Approximate values from a learned model for possibly hypothetical materials (not first-principles results).

Formula & Space group & Theory & ΔH$_f$ [eV per atom] \\
\hline
Sr$_2$Zn$_2$Ga & C2/c, #15 & ML-r2SCAN & -0.32 \\
YRhB$_2$O$_6$ & P2$_1$/c, #14 & ML-r2SCAN & -2.54 \\